Estimates for ideal, clean interfaces

Formula	Functional	Work of separation (WoS) [J m-2]
film of Sc5Ge3(0001) on Sn(101)	estimated r2SCAN+rVV10	2.2